Properties predicted by machine learning for possibly hypothetical materials.

Ag2ZrTeO6 (space group C2/m) / ML-r2SCAN+rVV10 / elastic constant (C11): 280 GPa
La6SbP2 (space group P6322, #182) / ML-r2SCAN meta-GGA / states at the Fermi level: 0.79 per eV per atom
a-SrO-HfO2 (molar ratio 94:6) / ML-r2SCAN+rVV10 (remark: a learned potential made the glass) / mean coordination of the cations: 5.46
FeMn3F8 (space group Pbcn, #60) / ML-r2SCAN+U / magnetisation: 0.011 T